These calculated values have been blurred a little, so none is exact.

We consider the Nb_Zr-Cl_O complex in m-ZrO2, for which the approximate DFT-HSE06 pair binding energy for neutral defects (positive means attraction) is 0.8 eV.
The approximate r2SCAN (Ansatz, on VASP's structure) segregation energy E_seg from the bulk for the As_Si point defect in layer 2 of Si0.5Ge0.5/a-Ti0.62(Si,Ge)0.38 interface sample 2 (site 3, coordination environment: 1 Ti, 2 Ge, 2 Si) is about -0.61 eV.
Next is an interfacial Mn impurity occupying the Al, Ga or In site in the In0.5Al0.5P-on-In0.5Ga0.5P(001) heterostructure (1.55 × 10¹⁴ atoms per square centimeter), where approximate DFT-r2SCAN puts the substitutional impurity energy on the indium site in the bulk region of In0.5Ga0.5P, referenced to the principal interface site at about 0.1 eV.
In the approximate HSE06 with spin–orbit coupling description of B_Si at the a-Co0.50Si0.50/Si contact (plane 4, site 1, 4 Si neighbours, sample 3), the segregation energy E_seg from the bulk is -0.4 eV.
For a system consisting of the S_C-O_C complex in 4H-SiC (remark: O_C–S_C(+4) may not be converged), the approximate DFT-r2SCAN lowest energy found at a separation of 4.36 Å relative to the nearest-neighbor pair (charge state +4) is about -0.44 eV.
The migration energy in the (0 0 1) plane that approximate DFT-HSE06 assigns to H migration by the interstitial mechanism in MoS2 (P63/mmc, bulk 2H, charge +1) is about 0.62 eV.
According to approximate DFT-r2SCAN, the free energy of solute segregation to grain boundaries for Sr-doped hcp-Co at 800 K equals -1.53 eV.
For a system consisting of Bi in place of N at the interface of In0.25Ga0.75N on GaN(0001) (2.85×10¹⁴ per cm²), the approximate DFT-HSE06 segregation energy from bulk GaN is about -0.66 eV.
Approximate r2SCAN with HSE06 band edges p-type Schottky barrier for the AgZn/aluminum nitride (0001) interface (remark: this method failed its lab check): 3.37 eV.
